Estimated by a model fitted to DFT

ML-predicted HSE06 run on beta-Ga2O3 (C2/m), complex of C on the O site and a N atom occupying an O site (remark: shallow levels aren't counted) finished: +3/+1 level, VBM-referenced = 2.63 eV